triclinic Sr₂ZrWO₆ (P1̄) / ML-r2SCAN+U / lattice vibrational free energy at 298 K 23 meV/atom
monoclinic Sr₄AlCrPd₂O₁₂ (P2₁/c) / ML-r2SCAN+U / lattice vibrational free energy at 298 K 32 meV/atom